Rough figures, taken from calculations and perturbed at random

* monoclinic HfO2, Sc occupying one Hf site immediately neighbouring Ti on the Hf sublattice: approximate HSE06 thermodynamic -2/-3 level above the valence band 4.77 eV